Output of a DFT surrogate for materials that may not exist (not first-principles results).

Cu₂SrSb₂O₄S₂ [I4/mmm, no. 139] / ML-r²SCAN+rVV10 / cohesive energy with SOC: 4.31 eV atom⁻¹